Estimated by a model fitted to DFT

estimated r²SCAN+rVV10 predicts that a Fm-3m vanadium nitride (100)/P42/mnm magnesium antimonate (001) stack (remark: this method failed a lab check: work of separation) has a work of separation per unit area of 3.1 J/m2.
estimated r²SCAN+rVV10 gives a P6222 niobium digermanide (0001)/Fm-3m iridium(111) stack a work of separation per unit area of 4.44 J/m2.